Q: What does ML-r2SCAN+rVV10 give for BaRhPd7Zn24 [P-6m2]?
A: The shear modulus is 30.8 GPa.

Q: What does ML-GGA-PBEsol give for LiMgGaAl2P4 [P3m1]?
A: The shear modulus is 37.8 GPa.

Task: estimate the ML-r2SCAN+rVV10 result for Ba2InGe4BiSe12 [R-3m].
Answer: shear modulus 13.6 GPa

Task: estimate the ML-r²SCAN result for GdWB [P-62m].
Answer: shear modulus 71 GPa

Task: estimate the ML-r²SCAN result for Pd2Ag4Al3 [C2/m].
Answer: shear modulus 37.9 GPa

Q: What does ML-r2SCAN+U give for Ag2HgFeO4 [P2/m]?
A: The shear modulus is 23.7 GPa.

Task: estimate the ML-r²SCAN result for TlLaO2 [R-3m].
Answer: shear modulus 29.1 GPa

Q: What does ML-r2SCAN+U+rVV10 give for Cu3WO6 [Pa-3]?
A: The shear modulus is 54 GPa.